ML-r2SCAN predicts that amorphous Ti55Al25Co20 alloy (remark: a learned potential made the glass; the modulus is about 15% above a fully relaxed glass's) has a tensile modulus of 119 GPa.
ML-r2SCAN+rVV10 predicts that amorphous Al50Mg31Ta19 oxide (remark: a learned potential made the glass) has a tensile modulus of 131 GPa.
ML-r2SCAN+rVV10 predicts that amorphous 44.7ZrO2·21.7La2O3·23.7SiO2·9.9Al2O3 (remark: a learned potential made the glass) has a tensile modulus of 99 GPa.
ML-r2SCAN+rVV10 predicts that amorphous Sn52In32Al16 oxide (remark: a learned potential made the glass) has a tensile modulus of 126 GPa.
ML-r2SCAN+rVV10 gives amorphous Hf71La16Ta13 oxide (remark: a learned potential made the glass) a tensile modulus of 128 GPa.
ML-r2SCAN+rVV10 predicts that amorphous Zr40Sb22Se38 (remark: a learned potential made the glass) has a tensile modulus of 60 GPa.
ML-r2SCAN+rVV10 gives a-Al0.95B0.05O0.719N0.521 (remark: a learned potential made the glass) a tensile modulus of 191 GPa.
ML-r2SCAN predicts that amorphous W59Hf23B18 alloy (remark: a learned potential made the glass; the modulus is about 15% above a fully relaxed glass's) has a tensile modulus of 200 GPa.
ML-r2SCAN+rVV10 gives amorphous 64La2O3·36Nb2O5 (remark: a learned potential made the glass) a tensile modulus of 78 GPa.
ML-r2SCAN+rVV10 gives amorphous W62Ge38 alloy (density 2.475 g/cm³) (remark: a learned potential made the glass) a tensile modulus of 185 GPa.
ML-r2SCAN+rVV10 predicts that a-Hf17Te83 (remark: a learned potential made the glass) has a tensile modulus of 23.2 GPa.
ML-r2SCAN gives amorphous Co80Cr8P12 alloy (remark: a learned potential made the glass; the modulus is about 15% above a fully relaxed glass's) a tensile modulus of 158 GPa.